compound	symmetry	method	predicted band gap [eV]
MnFeF6	C2/c	ML-r2SCAN+U+rVV10	1.33